Surrogate-model predictions

Q: What does ML-estimated HSE06 give for Si on Zr's site next to interstitial Ni in monoclinic ZrO2 in P21/c?
A: The charge-conserving binding energy for Si_Zr(0) + Ni_i(+2) → Si_Zr–Ni_i(+2) is 1.13 eV.